{"formula": "Cu48GaSn15", "sg": "Fmm2", "case": "(102) surface", "xc": "ML-r²SCAN", "work function [eV]": 4.52}
{"formula": "rubidium indium sulfide Rb6InS4", "sg": "P63mc", "case": "(10-10) surface plane", "xc": "ML-r2SCAN+rVV10", "surface energy [J/m²]": 0.26}
{"formula": "TiGa2", "sg": "Cmcm", "xc": "ML-r²SCAN", "mean linear thermal expansion at 300 K [ppm/K]": 12.5}
{"formula": "Mn2Cd3Co5Ag10", "sg": "Pma2", "case": "(001) surface", "xc": "ML-r2SCAN+rVV10", "surface energy [J/m²]": 1.10}
{"formula": "a-La0.8Si0.2O1.6/4H-SiC stack", "xc": "ML-r2SCAN with hybrid band edges", "remark": "a learned potential made the glass; this method failed a lab check", "electron barrier [eV]": 0.94}
{"formula": "LaScCu2 intermetallic", "sg": "P-3m1", "case": "(0001) surface plane", "xc": "ML-r²SCAN", "surface energy [J/m²]": 0.92}
{"formula": "tetragonal zirconia-type zirconia (101) covered by cobalt aluminide (110)", "xc": "ML-r2SCAN+rVV10 with HSE06 band edges", "electron barrier [eV]": 1.69}
{"formula": "Y2Pd2Si", "sg": "C2/c", "case": "(110) surface", "xc": "ML-BEEF-vdW, on RPBE's structures", "adsorption energy of H by BEEF-vdW [eV]": -0.60}
{"formula": "Fm-3m Rb2Se(111) on I-43d Bi4Ge3O12(100), fit 2", "xc": "ML-r2SCAN+rVV10 with HSE06 band edges", "valence offset (film less substrate) [eV]": 1.97}
{"formula": "amorphous Lu61Al26Zr13 oxide", "xc": "ML-r²SCAN", "remark": "a learned potential made the glass", "static dielectric constant": 14.7}
{"formula": "Sb2SiO7", "sg": "F-43m", "xc": "ML-r2SCAN+rVV10", "energy of formation [eV per atom]": -1.83}
{"formula": "Ba3SrCO9", "sg": "P1", "xc": "ML-r²SCAN", "remark": "without LO-TO splitting", "top optical phonon [cm⁻¹]": 1357}
{"formula": "PbHfO4", "sg": "I41md", "xc": "ML-r²SCAN", "energy of formation [eV per atom]": -2.35}
{"formula": "Cs4P2O5", "sg": "Pnna", "case": "(101) surface", "xc": "ML-r²SCAN", "ionization potential [eV]": 2.52}
{"formula": "lanthanum cerium actinium arsenide La2Ce3AcAs6", "sg": "C2/m", "xc": "ML-r²SCAN", "plasma frequency [eV]": 1.33}
{"formula": "tantalum molybdenum oxide TaMo2O6", "sg": "P42nm", "xc": "ML-r2SCAN+U", "mean electron mass [electron masses]": 3.8}